Estimates for ideal, clean interfaces

R3̄ MgTiO₃(011̄2)/P2/c GdTaO₄(001) interface by ML-r2SCAN+rVV10 -> ideal work of separation 2.47 J m⁻²
Pm3̄n Nb₃Au(100)/Pca2₁ ZrO₂(110) interface by ML-r2SCAN+rVV10 (remark: this method failed a lab check: work of separation) -> ideal work of separation 2.44 J m⁻²
Fm3̄m Pt(100)/P4̄m2 InGaP₂(100) [zincblende (110)] interface by ML-r2SCAN+rVV10 (remark: this method failed a lab check: work of separation) -> ideal work of separation 3.5 J m⁻²
P6₃/mmc C(0001)/P6/mmm TaB₂(101̄1) interface by ML-r2SCAN+rVV10 -> ideal work of separation 0.34 J m⁻²